Predictions of a model fitted to DFT for materials that may not exist

ML-r²SCAN run on Cu2InGaS4 [I-42m] finished: mean lattice thermal conductivity with one isotope of each element at 300 K by the Boltzmann equation in r2SCAN = 9 W/(m K)
ML-r²SCAN+rVV10 run on cubic ScAl3 (100)/monoclinic HfZrO4 (001) [ferroelectric hafnia (100)] (remark: this method failed a lab check) finished: work of separation = 1.9 J/m²
ML-r²SCAN run on BaAu2SnSe3S [P1], neutral Se vacancy defect, Se-rich finished: formation energy = 1.5 eV
ML-r²SCAN run on HfGaCo2N3 [I-4] finished: bulk modulus = 166 GPa
ML-r²SCAN+rVV10 run on amorphous Sc-Nb-Ba-O (cation ratio Sc:Nb:Ba = 41:35:24) (remark: a learned potential made the glass) finished: formation energy = -3.4 eV/atom
ML-r²SCAN run on Ho2IrTa [P21/m] finished: phonon-limited resistivity at 300 K = 71 μΩ cm
ML-r²SCAN run on amorphous Sn74Zr26 oxide (remark: a learned potential made the glass) finished: static dielectric constant = 16
ML-r²SCAN run on crystalline Nb3YN4/amorphous SiO2 interface (remark: a learned potential made the glass) finished: unrelaxed work of separation = 1.2 J/m²
ML-r²SCAN run on La3ZnGa2 [P4/mmm] finished: plasma frequency = 3.4 eV
ML-r²SCAN run on TaLiSe4 [P2/m] finished: predicted band gap = 0.0 eV
ML-r²SCAN run on amorphous palladium-silicon-carbon (27 at.% Pd, 13 at.% Si and 60 at.% C, 2.455 g/cc) (remark: a learned potential made the glass) finished: static dielectric constant = 15
ML-r²SCAN run on BiZrSbO6 [P-31c] finished: formation energy = -2.2 eV/atom
ML-r²SCAN+rVV10 run on Fm-3m PrH2(111) on F-43m LiZnP(110) (remark: this method failed a lab check) finished: work of separation = 1.2 J/m²
ML-r²SCAN run on amorphous (La0.68Ga0.21Y0.11)2O3 (remark: a learned potential made the glass) finished: formation energy = -3.2 eV/atom
ML-HSE06 + spin-orbit coupling run on HgMgTe (Hg content 50%)/InAlSb (In content 56.25%) interface, pseudomorphic on InAs(001) (remark: this method failed a lab check) finished: electron barrier from the first layer into the second = 0.4 eV
ML-r²SCAN+rVV10 run on Rh2InTe [P21/c] finished: formation energy = -0.4 eV/atom